These calculated values have been blurred a little, so none is exact

Compound & System & Method & Remark & Result \\
\hline
polar orthorhombic HfO2 & Ta on Hf's site next to Y on Hf's site & approximate HSE06 & - & ε(+1/0) referenced to the valence band edge 0.79 eV \\
wurtzite GaN & Fe atom occupying a Ga site paired with an In atom occupying a Ga site & approximate HSE06 & - & +1/0 level, VBM-referenced -0.31 eV \\
cubic BN & C on N's site next to a vacancy of N & approximate HSE06 & C_N–v_N can rearrange into a lower defect & +2/+1 thermodynamic level (from VBM) 0.46 eV \\
wurtzite AlN & nearest-neighbour pair of the N vacancy and B at a site normally held by Al & approximate HSE06 & B_Al–v_N can rearrange into a lower defect & transition level above valence band (+3/+2) 1.26 eV \\
monoclinic ZrO2 & C at a site normally held by O and the Si_Zr substitutional defect side by side & approximate HSE06 & - & energy of the +2/-2 transition above the valence band top 3.16 eV \\